Predictions of a model fitted to DFT for known or invented materials (not first-principles results)

| Formula | Symmetry | Method | Electron-phonon resistivity at 300 K [uOhm cm] |
|---|---|---|---|
| InNiLa4 | P2_1/m, no. 11 | ML-r²SCAN | 223 |
| La4GaCBi | Cmcm | ML-r²SCAN | 169 |
| Ir3Ti4N | R-3m, no. 166 | ML-PBEsol | 62 |
| Sn3Pd | Cmce, no. 64 | ML-r²SCAN | 24.2 |
| Mg9Sc4S3 | R-3m, no. 166 | ML-r²SCAN | 28.2 |
| AlSn5W2O10 | R-3m | ML-PBEsol | 24.1 |
| Nb4WC4 | I4/m, no. 87 | ML-r²SCAN | 34.0 |
| In4Mg2Sr3 | C2/m, no. 12 | ML-r²SCAN | 46.0 |
| LaB2Te2Ru2Au2 | P42/n | ML-r²SCAN | 82 |
| Ir8Mo14Cr21V28Mn | Im-3, no. 204 | ML-PBEsol | 27.7 |
| Mg2Lu | Fd-3m, no. 227 | ML-r²SCAN | 19.7 |
| NbTiZrB6 | P6mm, no. 183 | ML-r²SCAN | 8.4 |
| Ti2GeC | P6_3/mmc, no. 194 | ML-r²SCAN | 17.1 |
| Pb3Te4 | R-3m, no. 166 | ML-r²SCAN | 84 |
| Ga15In3ZnHf3 | C2/m, no. 12 | ML-r²SCAN | 33.7 |
| BaRh2GeP | I4mm | ML-r²SCAN | 27.8 |
| AlTa3B4 | Pmmm, no. 47 | ML-PBEsol | 16.0 |
| TcC3Si4 | Im-3m | ML-r²SCAN | 22.8 |
| Pr7P5Te | Cmcm, no. 63 | ML-r²SCAN | 83 |
| CeTeSe | P4_2/mcm, no. 132 | ML-r²SCAN | 36.2 |
| ZrBeGe | P-6m2 | ML-r²SCAN | 16.6 |
| Ba2Au | Fm-3m | ML-PBEsol + SOC | 50 |
| AgPt3Ti2 | Pmmm, no. 47 | ML-r²SCAN | 19.4 |
| Ru4NdLa4As2P2O6 | I4/mmm, no. 139 | ML-PBEsol | 35.2 |
| Hf3YN3 | P2/m, no. 10 | ML-PBEsol | 38.7 |
| NiCu3O4 | P4/mmm, no. 123 | ML-PBEsol | 25.8 |
| GaIr4Mo3ScSb3 | R3m, no. 160 | ML-r²SCAN | 114 |
| Ti2Al2C3 | P-3m1 | ML-r²SCAN | 23.7 |
| Ga2Mn5Si | I4/mmm, no. 139 | ML-r²SCAN | 37.3 |
| Ta7Ti3GeBi4MoN8 | Pm, no. 6 | ML-PBEsol | 31.5 |
| Rh2Th | P6/mmm, no. 191 | ML-r²SCAN | 27.3 |
| Sn2Ti3Sb2Te14 | Fmmm, no. 69 | ML-r²SCAN | 127 |